# Approximate values from a learned model for possibly hypothetical materials (not calculations)

a-Hf$_{26.2}$Ba$_{5.4}$B$_{4.3}$O$_{64.2}$ / ML-r²SCAN+rVV10 (remark: a learned potential made the glass) / density: 7.96 g/cm³
Pt(111) on YTaO4(010) (M′-fergusonite structure) / ML-r²SCAN+rVV10 with HSE06 band edges / electron barrier: 1.93 eV
monoclinic Bi$_2$O$_2$(SO$_4$) [No. 15], $\mathrm{Zr_{i}}$, at the chemical potential limit most favorable to the defect / ML-r²SCAN with HSE06 band edges (remark: further charges may be stable) / formation energy with Fermi level in mid gap: 3.97 eV
monoclinic NbMo$_2$O$_8$F [No. 11], (101) surface plane / ML-r2SCAN meta-GGA / surface energy: 0.30 J/m²